Machine-learning estimates, not calculations

Formula; Functional; Remark; Work of separation [J/m²]
Sr(001)/Nb-terminated 211 MAX-structured Nb2AlC(0001); ML-r2SCAN+rVV10; this method has passed no lab check, and failed one on pairs that react; 1.9
Cu2CdSnS4(001) (I-42m) on top of Bi2TeO5(100) (Aem2); ML-r2SCAN+rVV10; -; 0.41
P4/mmm CuAu(110) on P-3m1 TiSe2(0001); ML-r2SCAN+rVV10; -; 1.02
Sr2Ta2O7(010) (Cmcm) on top of Sr3Ti2O7(001) (I4/mmm); ML-r2SCAN+rVV10; -; 1.09
ErMg(111) (Pm-3m) on top of ZrSe2(0001) (P-3m1); ML-r2SCAN+rVV10; this method failed a lab check: work of separation; 2.17
Pm-3m YbPd(110) on P63mc CdS(11-20); ML-r2SCAN+rVV10; this method failed a lab check: work of separation; 1.51
ZrTe(11-20) (P-6m2) on top of CaMg2As2(10-11) (P-3m1); ML-r2SCAN+rVV10; this method failed a lab check: work of separation; 0.83
Bi2Ru2O7(100) (Fd-3m) on top of W(100) (Im-3m); ML-r2SCAN+rVV10; -; 4.54
RbTbS2(10-14) (R-3m) on top of CaI2(0001) (P-3m1); ML-r2SCAN+rVV10; -; 0.21
Fm-3m Au(100) on Fmmm Rb2P3(111); ML-r2SCAN+rVV10; this method failed a lab check: work of separation; 0.93
P4mm PbTiO3(100) on Pnnm FeP2(101); ML-r2SCAN+rVV10; -; 1.83
Pd3Sn(100) (Pm-3m) on top of TiNiSn(100) (F-43m); ML-r2SCAN+rVV10; this method failed a lab check: work of separation; 3.3
YAg(111) (Pm-3m) on top of BiI3(0001) (R-3); ML-r2SCAN+rVV10; this method failed a lab check: work of separation; 1.26
Ir(111)/rock salt-structured VC(001); ML-r2SCAN+rVV10; this method has passed no lab check, and failed one on pairs that react; 3.09
NbSe3(001) (P2_1/m) on top of Os(0001) (P6_3/mmc); ML-r2SCAN+rVV10; -; 2.02
Fd-3m YNi2(111) on P6/mmm SrAg5(0001); ML-r2SCAN+rVV10; -; 2.35
As(0001) (R-3m) on top of ZrOS(110) (P2_13); ML-r2SCAN+rVV10; this method failed a lab check: work of separation; 0.36
Co(110) (Fm-3m) on top of Sn(100) (I4_1/amd); ML-r2SCAN+rVV10; -; 2.87
Mo2C(010) (Pbcn) on top of Ti3Ge(110) (I-4); ML-r2SCAN+rVV10; -; 5.31
Nb3B2(111) (P4/mbm) on top of Cu3Au(111) (Pm-3m); ML-r2SCAN+rVV10; -; 3.66
TaIrTe4(001) (Pmn2_1) on top of Cr5B3(112) (I4/mcm); ML-r2SCAN+rVV10; -; 2.03
Fe2O3(0001) (R-3c) on top of CaMg2As2(0001) (P-3m1); ML-r2SCAN+rVV10; -; 1.88
FeCo(110) (Pm-3m) on top of ZrGe2(021) (Cmcm); ML-r2SCAN+rVV10; -; 2.94
Pm-3n Mo3Si(110) on Pm-3m PrCd(110); ML-r2SCAN+rVV10; -; 3.13